Estimates, from a fitted model

ML-estimated energy gap [eV]:
Bi1.34In0.66Se3, 0.70
Ag₂Be₀.₄₃Ca₀.₅₇SiTe₄, 1.39
Ca0.3Mg2.7N2, 3.23
Al₀.₈₁NY₀.₁₉, 4.52
LaYV₂Se₈ [No. 141], 0.91
CaCl1.98B0.02, 7.47
Al₃PSe₃, 2.80
KInGe₃Bi₂Te₈, 0.57
Ag₀.₉₉Na₀.₀₁InO₂, 2.47
BaIrS1.41Se1.59, 1.04
Sb₀.₁P₀.₉, 0.57
potassium germanium triiodide (KGeI₃), 1.85
Cs₁₃Zn₄Cd₃P₉, 1.38
Ba₂SrIn₂P₄, 1.21
TlBrO₄, 4.06
Ge₀.₃Si₀.₇Se₂, 2.27
Li₃Bi₆ClO₁₀, 2.95
Ba₄HfN₄ [No. 2], 1.46
Ge₀.₉₈Si₀.₀₂O₂, 4.87
Mg₂GeTe₄, 0.89
Sb₁.₆₂As₀.₃₈SeS₂, 1.39
MgGa₄As₄S [No. 160], 1.69
Ag₂WSe₄, 1.64
PbO0.97S0.03, 2.15